Learned estimates of DFT results (not simulated directly):

Compound & Symmetry & Functional & Result \\
\hline
Cu2WTe4 & I-42m & ML-r²SCAN and r²SCAN+rVV10 & refractive index n 3.3 \\
Li2CaPbCl6 & R3 & ML-r²SCAN shifted to the HSE06 gap & RI at 589 nm (along c) 1.9 \\
KTl(MgH4)2 & R-3m & ML-r²SCAN with spin–orbit coupling & SOC-corrected r2SCAN band gap 2.5 eV \\
CoSn2(CN)6 & P-3 & ML-r²SCAN+rVV10 and r²SCAN & conduction-band polaron mass 5 m_e \\
NbPd6Al & P4/mmm & ML-r²SCAN & width of the energy range where the principal components of Re ε differ in sign 0.00 eV \\
Sr2AgSnW2O11 & Pmmn & ML-r²SCAN & bulk modulus B 92 GPa \\
CsLaCdO3 & P21/m & ML-r²SCAN, of the electrons alone, at long wavelengths & refractive index n 1.9 \\
ScSbSe2 & Pm & ML-r²SCAN+rVV10 & lowest-energy plasmon 15 eV \\